a (201̄)-oriented monoclinic GeAl₄O₈ surface (C2/m) was studied in ML-r²SCAN, where its VBM depth below vacuum equals 8.6 eV. The (010) surface of BaH2 (P-1) was studied in ML-r²SCAN, where its VBM depth below vacuum equals 4.4 eV. Within ML-r²SCAN, a (010)-oriented monoclinic Ba₃CaRu₂O₉ surface (C2/c) is found to have a VBM depth below vacuum of 3.0 eV. a (101̄1)-oriented rhombohedral ZnMg₂N₂ surface (R3̄m) was studied in ML-r²SCAN, where its VBM depth below vacuum equals 3.9 eV.